HfH2(101) on a SrPd5(0001) substrate by ML-r2SCAN+rVV10 -> ΔΦ (HfH2 relative to SrPd5) -1.43 eV
CuAl2(110) on a Co2Al9(101) substrate, coincidence cell 2 by ML-r2SCAN+rVV10 -> ΔΦ (CuAl2 relative to Co2Al9) 0.28 eV
TaIrTe4(001) on a ScAs(100) substrate by ML-r2SCAN+rVV10 -> ΔΦ (TaIrTe4 relative to ScAs) 0.17 eV
Ta(110) on a Hf(10-10) substrate, coincidence cell 4 by ML-r2SCAN+rVV10 -> ΔΦ (Ta relative to Hf) 1.02 eV
Ru2Si(010) on a PaN(110) substrate by ML-r2SCAN+rVV10 -> ΔΦ (Ru2Si relative to PaN) 2.11 eV
LuS(100) on an IrO2(110) substrate by ML-r2SCAN+rVV10 -> ΔΦ (LuS relative to IrO2) -3.40 eV
P21/m TaSe3(10-1) on Pm-3m Ti3InN(100) by ML-r2SCAN+rVV10 -> ΔΦ (TaSe3 relative to Ti3InN) 1.54 eV
Pm-3m LaPd3(100) on P4/mbm YB4(001) by ML-r2SCAN+rVV10 -> ΔΦ (LaPd3 relative to YB4) 0.48 eV
Im-3m Na(110) on P42/mnm IrO2(101) by ML-r2SCAN+rVV10 -> ΔΦ (Na relative to IrO2) -2.51 eV
PrPt2(110) on a Hf2S(0001) substrate by ML-r2SCAN+rVV10 -> ΔΦ (PrPt2 relative to Hf2S) -0.73 eV
P-62m TaN(10-11) on Pmmn Cu3Al(100) by ML-r2SCAN+rVV10 -> ΔΦ (TaN relative to Cu3Al) -0.87 eV
DyH2(111) on a CoPt(100) substrate by ML-r2SCAN+rVV10 -> ΔΦ (DyH2 relative to CoPt) -1.91 eV
Hf2Si(101) on a ZrGe2(010) substrate by ML-r2SCAN+rVV10 -> ΔΦ (Hf2Si relative to ZrGe2) -1.21 eV
P6222 NbGe2(0001) on Fm-3m Au(111) by ML-r2SCAN+rVV10 -> ΔΦ (NbGe2 relative to Au) -0.92 eV
Pm-3m VIr3(111) on Fm-3m Pd(111) by ML-r2SCAN+rVV10 -> ΔΦ (VIr3 relative to Pd) 0.15 eV
Pd4S(001) on a NbSi2(0001) substrate by ML-r2SCAN+rVV10 -> ΔΦ (Pd4S relative to NbSi2) 0.64 eV
Bi2Ru2O7(100) on a hexagonal C(0001) substrate by ML-r2SCAN+rVV10 -> ΔΦ (Bi2Ru2O7 relative to C) -0.31 eV
Sc3InN(100) on a LaSn3(110) substrate by ML-r2SCAN+rVV10 -> ΔΦ (Sc3InN relative to LaSn3) -0.66 eV
Ti2AlC(0001) on a LiPb(11-20) substrate by ML-r2SCAN+rVV10 -> ΔΦ (Ti2AlC relative to LiPb) 0.85 eV
V2C(010) on an IrSi(101) substrate, coincidence cell 2 by ML-r2SCAN+rVV10 -> ΔΦ (V2C relative to IrSi) -1.47 eV
ZrW2(110) on a PtSn(10-10) substrate by ML-r2SCAN+rVV10 -> ΔΦ (ZrW2 relative to PtSn) -0.43 eV
P6/mmm ThNi2(10-10) on Cmcm LaRh(010) by ML-r2SCAN+rVV10 -> ΔΦ (ThNi2 relative to LaRh) 1.96 eV
Pmmn RuB2(001) on Pnnm CuSe2(101) by ML-r2SCAN+rVV10 -> ΔΦ (RuB2 relative to CuSe2) -1.61 eV
LaSb(100) on a Cu(111) substrate, coincidence cell 4 by ML-r2SCAN+rVV10 -> ΔΦ (LaSb relative to Cu) -1.04 eV
ErMg(110) on a Mg(10-10) substrate, coincidence cell 4 by ML-r2SCAN+rVV10 -> ΔΦ (ErMg relative to Mg) 0.18 eV
Na(110) on a FePt(001) substrate by ML-r2SCAN+rVV10 -> ΔΦ (Na relative to FePt) -2.21 eV
Cs(110) on a Ta2C(0001) substrate, coincidence cell 4 by ML-r2SCAN+rVV10 -> ΔΦ (Cs relative to Ta2C) -2.94 eV
SrNb4O6(001) on a TaN(11-20) (P-62m) substrate by ML-r2SCAN+rVV10 -> ΔΦ (SrNb4O6 relative to TaN) -3.16 eV
Mo5Si3(101) on an YMg(110) substrate by ML-r2SCAN+rVV10 -> ΔΦ (Mo5Si3 relative to YMg) 0.81 eV
NiMnSb(100) on a TiGe2(111) substrate by ML-r2SCAN+rVV10 -> ΔΦ (NiMnSb relative to TiGe2) -0.54 eV
NbAs(001) on a Cd(0001) substrate by ML-r2SCAN+rVV10 -> ΔΦ (NbAs relative to Cd) 0.21 eV
C2/m TiO(20-1) on Fm-3m VN(100) by ML-r2SCAN+rVV10 -> ΔΦ (TiO relative to VN) -0.96 eV